The (100) facet of monoclinic YNbO₄ (yttrium niobate) (#15) (from the bulk band edges) was studied in ML-HSE, where its conduction band minimum below the vacuum level equals 1.91 eV. Within ML-HSE, tetragonal MgZrN₂(001) (#141) (from the bulk band edges) is found to have a conduction band minimum below the vacuum level of 3.15 eV. Within ML-HSE, the (01-12) surface of MgF3 (R-3) (from the bulk band edges) is found to have a conduction band minimum below the vacuum level of 6.50 eV. The (010) surface of Ca5P4 (Pnma) (from the bulk band edges) was studied in ML-HSE, where its conduction band minimum below the vacuum level equals 2.66 eV. monoclinic Ba₂Ti₃O₈(311̄) (#12) (from the bulk band edges) was studied in ML-HSE, where its conduction band minimum below the vacuum level equals 2.30 eV. The (001) surface of ZnPSe (P21/c) (from the bulk band edges) was studied in ML-HSE, where its conduction band minimum below the vacuum level equals 3.76 eV. The (100) surface of BaSrMnWO6 (F-43m) (from the bulk band edges) was studied in ML-r2SCAN+U, where its conduction band minimum below the vacuum level equals 1.31 eV. The (101) surface of Y2Te3 (Pnma) (from the bulk band edges) was studied in ML-HSE, where its conduction band minimum below the vacuum level equals 4.89 eV. rhombohedral Ni₂FeNbO₆(0001) (#146) (from the bulk band edges) was studied in ML-r2SCAN+U, where its conduction band minimum below the vacuum level equals 3.28 eV. Within ML-HSE, orthorhombic SrCF₃(101) (#62) (from the bulk band edges) is found to have a conduction band minimum below the vacuum level of 0.75 eV. Within ML-r2SCAN+rVV10, the (100) facet of cubic GaP (gallium(III) phosphide) (#216) (from the bulk band edges) is found to have a conduction band minimum below the vacuum level of 3.29 eV. Within ML-r²SCAN, the (12-38) surface of Cs5InPb8 (R-3m) (from the bulk band edges) is found to have a conduction band minimum below the vacuum level of 1.90 eV.